Within ML-r²SCAN+rVV10, TlI(001) grown on Ga₄GeO₈(20-1) (remark: this method failed a lab check) is found to have an interfacial work of separation of 0.36 J/m^2.